Values estimated by a neural network for materials that may not exist (not simulated directly)

ML-r2SCAN+rVV10 with HSE06 band edges predicts that monolayer WSSe (S side down) on NiAl(110) (remark: this method failed a lab check) has an electron Schottky barrier of 0.56 eV.

ML-HSE gives non-crystalline Ti–Si–O–N (22.4 at.% Ti, 13.7 at.% Si, 47.3 at.% O and 16.6 at.% N) (remark: a learned potential made the glass) an estimated bandgap with tail states of 2.98 eV.

ML-r²SCAN predicts that non-crystalline Mg–Si–Ti–O–N (25 at.% Mg, 15.5 at.% Si, 2.6 at.% Ti, 48.4 at.% O and 8.5 at.% N) (remark: a learned potential made the glass) has a formation energy per atom (ΔE_f) of -2.64 eV atom⁻¹.

ML-r2SCAN with HSE06's shift predicts that non-crystalline Si–Ca–O–N (34.8 at.% Si, 8.2 at.% Ca, 15.4 at.% O and 41.6 at.% N) (remark: a learned potential made the glass; this method failed a lab check) has an estimated Tauc-plot optical bandgap of 4.75 eV.

ML-r²SCAN predicts that non-crystalline GeSbTeS (atomic ratio Ge:Sb:Te:S = 25:31:10:34) (remark: a learned potential made the glass) has a low-frequency dielectric constant of 24.6.

ML-r²SCAN gives a (111)-oriented SrCF surface (C2/m) (from the bulk band edges) an E_vac − E_VBM of 5.47 eV.

ML-HSE06 with spin–orbit coupling gives Zn0.3125Cd0.5Mg0.1875Se/In0.3125Ga0.6875As0.625Sb0.375 on GaSb(001) (remark: this method failed a lab check) a valence band step from In0.3125Ga0.6875As0.625Sb0.375 to Zn0.3125Cd0.5Mg0.1875Se of -1.29 eV.

ML-r²SCAN predicts that a (10-10)-oriented CuTa3S6 surface (P6_322) has an E_surf of 1.12 J/m².

ML-r2SCAN+rVV10 predicts that the 1L-MoSi2N4/NbS2 interface has an ideal work of separation (unrelaxed) of 0.32 J/m².

ML-HSE06 with spin–orbit coupling predicts that the In0.9375Ga0.0625As0.75P0.25/Al0.25In0.75P heterojunction on a (110) InP substrate (remark: this method failed a lab check) has a conduction band step from In0.9375Ga0.0625As0.75P0.25 to In0.75Al0.25P of 0.52 eV.

ML-r2SCAN+rVV10 predicts that RhTeCl (C2/m) (at 300 K) has a κ_L (isotopically pure) of 10.5 W/(m·K).

ML-r²SCAN predicts that Al4InSnPd6Au6 (P3) has a heat of formation of -0.51 eV atom⁻¹.